Estimates for ideal, clean interfaces

## cubic Al(111)/hexagonal MgMoN$_{2}$(0001)
surrogate r²SCAN+rVV10 results
remark: this method failed a lab check: work of separation
ideal work of separation: 1.55 J m⁻²

## W(110) on BaO(110) (rock salt structure)
surrogate r²SCAN+rVV10 results
remark: this method failed a lab check: a work of adhesion's change between two substrates
ideal work of separation: 1.61 J m⁻²

## hexagonal Tm(0001)/cubic SrF$_{2}$(111)
surrogate r²SCAN+rVV10 results
remark: this method failed a lab check: work of separation
ideal work of separation: 0.87 J m⁻²

## Pnma BiF3(100) on Fm-3m SnTe(100)
surrogate r²SCAN+rVV10 results
ideal work of separation: 0.42 J m⁻²